Estimates for ideal, clean interfaces

When cubic Mo(110) on top of cubic TaN(100) is calculated with ML-r²SCAN+rVV10, the work of separation is 4.01 J/m².
When Pm-3m TbMg(100) on Pnnm PtGe2(110) is calculated with ML-r²SCAN+rVV10, the work of separation is 2.92 J/m².
We ran ML-r²SCAN+rVV10 on tetragonal Nb3B2(110) on top of cubic Pd16S7(110) and found that its work of separation is 4.31 J/m².
When cubic ErMg(111) on top of tetragonal Ir3Si(101) is calculated with ML-r²SCAN+rVV10, the work of separation is 4.38 J/m².
We ran ML-r²SCAN+rVV10 on tetragonal Ni2B(110) on top of trigonal La2O2S(0001) (remark: this method failed a lab check: work of separation) and found that its work of separation is 1.99 J/m².
When cubic Cu15Si4(100) on top of tetragonal ThOTe(001) is calculated with ML-r²SCAN+rVV10 (remark: this method failed a lab check: work of separation), the work of separation is 0.8 J/m².
We ran ML-r²SCAN+rVV10 on cubic Nb3Pt(110) on top of cubic Cu3Au(110) and found that its work of separation is 4.21 J/m².
When tetragonal ZnSb2O6(100) on top of cubic RbCl(100) is calculated with ML-r²SCAN+rVV10, the work of separation is 0.41 J/m².
We ran ML-r²SCAN+rVV10 on cubic Co2MnGa(110) on top of hexagonal ZrB2(10-11) and found that its work of separation is 3.93 J/m².
We ran ML-r²SCAN+rVV10 on tetragonal Ti4O5(001) on top of cubic TlBr(110) (remark: this method failed a lab check: work of separation) and found that its work of separation is 0.8 J/m².
We ran ML-r²SCAN+rVV10 on hexagonal MoN(10-10) on top of tetragonal PrOCl(001) (remark: this method failed a lab check: work of separation) and found that its work of separation is 0.61 J/m².
When tetragonal YSi2(103) on top of orthorhombic CaAg(010) is calculated with ML-r²SCAN+rVV10, the work of separation is 1.41 J/m².
We ran ML-r²SCAN+rVV10 on orthorhombic BaAg2(011) on top of orthorhombic SrCO3(001) (remark: this method failed a lab check: work of separation) and found that its work of separation is 1.01 J/m².
When tetragonal PaAs2(001) on top of cubic LiZn(100) is calculated with ML-r²SCAN+rVV10, the work of separation is 1.28 J/m².
When cubic LuRh2(111) on top of cubic Mo(110) is calculated with ML-r²SCAN+rVV10, the work of separation is 4.98 J/m².
We ran ML-r²SCAN+rVV10 on Cmmm BiTi8O7(010) on Fdd2 Sr3As4(010) (remark: this method failed a lab check: work of separation) and found that its work of separation is 1.12 J/m².
We ran ML-r²SCAN+rVV10 on P-62m Pd2Si(11-21) on P21/c MoO2(100) and found that its work of separation is 1.77 J/m².
When cubic NaCl(110) on top of orthorhombic Sr2In2O5(100) is calculated with ML-r²SCAN+rVV10, the work of separation is 0.68 J/m².
We ran ML-r²SCAN+rVV10 on R-3 SbI3(0001) on C2/m In2Ge2O7(010) and found that its work of separation is 0.39 J/m².
We ran ML-r²SCAN+rVV10 on Pb(111)/anti-CdI2-type Ta2C(01−12) (remark: this method has passed no lab check, and failed one on pairs that react) and found that its work of separation is 2.3 J/m².
We ran ML-r²SCAN+rVV10 on cubic Ni3Si(100) on top of cubic RuSi(100) (remark: this method failed a lab check: work of separation) and found that its work of separation is 4.61 J/m².
When Fd-3m YPt2(111) on Fm-3m Rh(110) is calculated with ML-r²SCAN+rVV10, the work of separation is 4.42 J/m².
We ran ML-r²SCAN+rVV10 on cubic ScPd3(111) on top of hexagonal CrSb(0001) and found that its work of separation is 1.93 J/m².
We ran ML-r²SCAN+rVV10 on orthorhombic Cr3C2(001) on top of monoclinic Ag2ZnSiO4(010) (remark: this method failed a lab check: work of separation) and found that its work of separation is 2.41 J/m².
When cubic RbCl(100) on top of tetragonal CoF2(100) is calculated with ML-r²SCAN+rVV10, the work of separation is 0.4 J/m².
We ran ML-r²SCAN+rVV10 on tetragonal YSi2(001) on top of tetragonal PbTiO3(100) (remark: this method failed a lab check: work of separation) and found that its work of separation is 1.49 J/m².
We ran ML-r²SCAN+rVV10 on trigonal Ag2F(10-10) on top of cubic BeS(110) (remark: this method failed a lab check: work of separation) and found that its work of separation is 1.09 J/m².
When Pm-3n Mo3Si(110) on I-42d CuInS2(101) is calculated with ML-r²SCAN+rVV10 (remark: this method failed a lab check: work of separation), the work of separation is 3 J/m².
When Fm-3m InTe(100) on P6/mmm LaGa2(10-12) is calculated with ML-r²SCAN+rVV10, the work of separation is 1.56 J/m².
When TaN(11-20) [P-6m2] on top of cubic Ge(100) is calculated with ML-r²SCAN+rVV10 (remark: this method failed a lab check: work of separation), the work of separation is 2.67 J/m².
When Ga(010)/Si-terminated A15-type V3Si(111) is calculated with ML-r²SCAN+rVV10 (remark: this method has passed no lab check, and failed one on pairs that react), the work of separation is 2.77 J/m².
We ran ML-r²SCAN+rVV10 on cubic Co(100) on top of W(110) [Im-3m] and found that its work of separation is 5.12 J/m².